# Surrogate-model predictions for possibly hypothetical materials (not simulated directly)

We ran ML-r2SCAN on orthorhombic zirconium tantalum sulfide (ZrTaS) (Pnma) and found that its absorption of a small sphere in water (700 to 1350 nm) is 4.7 μm²/μm³.

When W6Nb5Pt (Immm) is calculated with ML-r2SCAN, the absorption of a small sphere in water (700 to 1350 nm) is 3.2 μm²/μm³.